BaLi9LaCe3F26 (Cm) was studied in ML-r2SCAN shifted to the HSE06 gap, where its refractive index n (λ = 589 nm) equals 1.58.

Hf2TiN4 (Cmce) was studied in ML-r2SCAN shifted to the HSE06 gap, where its refractive index n (λ = 589 nm) equals 3.67.

Within ML-r2SCAN shifted to the HSE06 gap, MgAl3CO8 (C2/m) is found to have a refractive index n (λ = 589 nm) of 1.65.

C13H14N2O4 (P21) was studied in ML-r2SCAN+rVV10 shifted to the HSE06 gap, where its refractive index n (λ = 589 nm) equals 1.78.

Within ML-r2SCAN+U shifted to the HSE06 gap, Ba2CaNi3F12 (R-3m) is found to have a refractive index n (λ = 589 nm) of 1.54.

Within ML-r2SCAN+rVV10 shifted to the HSE06 gap, Cs2LiMg2H7 (I4/mmm) is found to have a refractive index n (λ = 589 nm) of 1.87.

C15H6AgF4N (P-1) was studied in ML-r2SCAN+rVV10 shifted to the HSE06 gap, where its refractive index n (λ = 589 nm) equals 2.03.

Within ML-r2SCAN shifted to the HSE06 gap, CaRhVO5 (I4/m) is found to have a refractive index n (λ = 589 nm) of 2.82.

Within ML-r2SCAN+rVV10 shifted to the HSE06 gap, BeAl2GeAs4 (I-4) is found to have a refractive index n (λ = 589 nm) of 3.50.

Within ML-r2SCAN+U shifted to the HSE06 gap, SrMgMo3O8 (P63mc) is found to have a refractive index n (λ = 589 nm) of 2.44.

BaZn2V2O8 (P-3) was studied in ML-r2SCAN shifted to the HSE06 gap, where its refractive index n (λ = 589 nm) equals 1.88.

Within ML-r2SCAN shifted to the HSE06 gap, RbRe3O6Cl10 (Pna21) is found to have a refractive index n (λ = 589 nm) of 2.08.

Tl2U3O8(TeO3)2 (P-1) was studied in ML-r2SCAN shifted to the HSE06 gap + SOC, where its refractive index n (λ = 589 nm) equals 2.04.

Within ML-r2SCAN shifted to the HSE06 gap, K3Li3Hf3TeS11 (R-3) is found to have a refractive index n (λ = 589 nm) of 2.83.

Zn2FeGaO5 (P63/mmc) was studied in ML-r2SCAN shifted to the HSE06 gap, where its refractive index n (λ = 589 nm) equals 2.06.

Within ML-r2SCAN+rVV10 shifted to the HSE06 gap, BiMgS2Br (C2/m) is found to have a refractive index n (λ = 589 nm) of 2.75.

Ce2NCl3 (I41/a) was studied in ML-r2SCAN+U shifted to the HSE06 gap, where its refractive index n (λ = 589 nm) equals 2.00.

ZnCo(PdO4)(OH) (Pnma) was studied in ML-r2SCAN+U shifted to the HSE06 gap, where its refractive index n (λ = 589 nm) equals 2.78.

Ac2BeO4 (P21/c) was studied in ML-r2SCAN shifted to the HSE06 gap, where its refractive index n (λ = 589 nm) equals 2.00.

Within ML-r2SCAN+U shifted to the HSE06 gap, HfCo2SnO6 (P1) is found to have a refractive index n (λ = 589 nm) of 2.08.

Within ML-r2SCAN+rVV10 shifted to the HSE06 gap, Li15H11BrF3NO2S (P21) is found to have a refractive index n (λ = 589 nm) of 1.63.

Within ML-r2SCAN+rVV10 shifted to the HSE06 gap, P12H14CdCl4N2 (P21/c) is found to have a refractive index n (λ = 589 nm) of 2.16.

HfZrSn2O6 (P21/c) was studied in ML-r2SCAN+rVV10 shifted to the HSE06 gap, where its refractive index n (λ = 589 nm) equals 2.48.

CsBi7Se11 (C222) was studied in ML-r2SCAN+rVV10 shifted to the HSE06 gap, where its refractive index n (λ = 589 nm) equals 4.92.